Sr2EuNbO6 (No. 15) by ML-r²SCAN -> valence band DOS mass 4.8 m_e